single-layer ZrNCl on a CuZn (110) electrode
functional: ML-r²SCAN+rVV10
unrelaxed work of separation: 0.28 J/m²

single-layer BiOBr on a Cu₃Au (111) electrode
functional: ML-r²SCAN+rVV10
unrelaxed work of separation: 0.41 J/m²